Estimated by a model fitted to DFT

| Compound | Method | Remark | Result |
|---|---|---|---|
| tetragonal Ti₃Ge (110)/cubic Ag (110) interface | estimated r²SCAN+rVV10 | - | work of separation (WoS) 2.3 J m⁻² |
| Cu3Au(111) on Mg-ended MgB2(0001) (aluminium diboride structure) | estimated r²SCAN+rVV10 | this method has passed no lab check, and failed one on pairs that react | interfacial cleavage energy 2.75 J m⁻² |
| tetragonal PdHg (110)/trigonal Ba₃MgNb₂O₉ (011̄1) interface | estimated r²SCAN+rVV10 | this method failed a lab check: work of separation | work of separation (WoS) 0.71 J m⁻² |
| cubic ZrB₁₂ (111)/tetragonal TbVO₄ (110) interface | estimated r²SCAN+rVV10 | this method failed a lab check: work of separation | work of separation (WoS) 1.54 J m⁻² |
| TaN (101̄0) [P6̄m2]/cubic SrSe (100) interface | estimated r²SCAN+rVV10 | this method failed a lab check: work of separation | work of separation (WoS) 0.6 J m⁻² |
| film of Li (110) on TiSi₂ (111) (C54 type) | estimated r²SCAN+rVV10 | this method has passed no lab check, and failed one on pairs that react | interfacial cleavage energy 1.78 J m⁻² |
| TiSi₂ (010) [Cmcm]/tetragonal CaWO₄ (001) interface | estimated r²SCAN+rVV10 | this method failed a lab check: work of separation | work of separation (WoS) 1.72 J m⁻² |
| Mg(0001) on Si-ended V3Si(111) (A15 structure) | estimated r²SCAN+rVV10 | this method has passed no lab check, and failed one on pairs that react | interfacial cleavage energy 2.05 J m⁻² |